Estimates, from a fitted model

Columns: ML-estimated volume per atom [Å³/atom]; ML-estimated incompressibility [GPa]; ML-estimated temperature of fusion [kelvin]
intermetallic ScOs: 16.5 183 2400
Co2Ce5SO5: 16.8 106 2000
K3NaGe4O12: 15.5 49.6 1100
CsNaAlFeP2O9: 13.8 63 1300
ytterbium chromium copper sulfide (YbCr4Cu3S12): 17.3 93 1300
MoS2O9: 13.8 18.4 510
Ca3TiH12Mo2O17: 10.4 47.6 870
Ba2CdN2: 24 49.4 1200
N2NaO4Rb: 16.3 19.9 580
cesium tantalum oxide (CsTa4O11): 14.5 125 2000
TiBi3H4C6F: 15.6 24.7 740
calcium europium zirconium nitride (CaEuZr4N7): 13.1 176 2400
cerium silicide (Ce5Si4): 26 61 1600
sodium gallium iodide (NaGaI4): 40 11.6 570
cubic cerium silicide (CeSi3) (Pm-3m): 18.2 93 1700
Mn3As2H26C6O6N8: 9.5 22.3 550
trigonal HCdGaSi (P3m1): 17.7 53 650
LiEuAsSe3: 25 33.0 990
KYSiS4: 25 28.2 1300
ZnSiHgH2O5: 11.5 71 950
PrRuSb3: 24 86 1500
Ba3Nd2Tm4HgO13: 15.6 122 2000
Na2TeH10N2O14: 10.3 21.6 490
rubidium nickel ytterbium fluoride (RbNiYbF6): 14.8 51 1300